Properties predicted by machine learning for possibly hypothetical materials (not first-principles results):

When Sc_Ga in Ga2O3 [C2/m, No. 12] (at the allowed chemical potentials that minimize its formation energy) is calculated with ML-r2SCAN with HSE06 band edges (remark: further charges may be stable), the formation energy for E_F in the middle of the band gap is 0.35 eV. When HfGeBi [Fddd, No. 70] is calculated with ML-r2SCAN, the predicted band gap E_g is 0.00 eV. We ran ML-r2SCAN+rVV10 on the (011) surface of CaYCuTe3 [Cmcm, No. 63] (from the bulk band edges) and found that its ionisation energy is 5.23 eV. When the dilute limit of Ge doping in Au is calculated with ML-r2SCAN, the solution energy relative to the elemental solute is 0.65 eV.